Mg2Zr4Ga5Ni8Pt3 in P-31m by ML-DFT (r2SCAN) → R at λ = 550 nm 50.6 %
F2Na3 in R-3m by ML-DFT (r2SCAN) → R at λ = 550 nm 37.5 %
Sc2Ru4SnSi in Amm2 by ML-DFT (r2SCAN) → R at λ = 550 nm 47.2 %
V3SbAsP3N in P-62m by ML-DFT (r2SCAN) → R at λ = 550 nm 51.6 %
AlNbAu in P4/nmm by ML-DFT (r2SCAN) → R at λ = 550 nm 54.8 %
CaAg2Ge in Pm by ML-DFT (r2SCAN) → R at λ = 550 nm 56.9 %
Hf3PdC2 in P63/mmc by ML-DFT (r2SCAN) → R at λ = 550 nm 48.8 %
Au4In3PbPt4Sr2 in Fmm2 by ML-DFT (r2SCAN) → R at λ = 550 nm 57.7 %
Ag4Al8Zn in I4/mmm by ML-DFT (r2SCAN) → R at λ = 550 nm 76.1 %
CuGa4K2Rh3 in P-4m2 by ML-DFT (r2SCAN) → R at λ = 550 nm 58.1 %
Ca2Ir2RuY3Zn in Amm2 by ML-DFT (r2SCAN) → R at λ = 550 nm 54.6 %
Ir2CuB2 in C2 by ML-DFT (r2SCAN) → R at λ = 550 nm 46.9 %
Cr5Co11Ga8 in P-42m by ML-DFT (r2SCAN) → R at λ = 550 nm 53.8 %
NaHf2Be3 in R-3m by ML-DFT (r2SCAN) → R at λ = 550 nm 52.6 %
La2ScSe2Te2 in I4/mmm by ML-r²SCAN+rVV10 → R at λ = 550 nm 29.6 %
Al4InC2Sb in P-6m2 by ML-DFT (r2SCAN) → R at λ = 550 nm 53.7 %
Nb2GaGe in P21/m by ML-DFT (r2SCAN) → R at λ = 550 nm 49.8 %
Al2GeMg4Zn in P63/mmc by ML-DFT (r2SCAN) → R at λ = 550 nm 73.7 %
CrRhS5 in Cmcm by ML-r²SCAN+rVV10 → R at λ = 550 nm 41.2 %
B2CuGdIr2Nb in P-42m by ML-DFT (r2SCAN) → R at λ = 550 nm 48.7 %
BiC2Nb4Si in P-6m2 by ML-DFT (r2SCAN) → R at λ = 550 nm 53.4 %
YTiZn5Si2Ni7 in P63/mmc by ML-DFT (r2SCAN) → R at λ = 550 nm 54.1 %
CaNi5Te in P4/mmm by ML-DFT (r2SCAN) → R at λ = 550 nm 59.9 %
AsRuS2Sc4 in Immm by ML-DFT (r2SCAN) → R at λ = 550 nm 41.1 %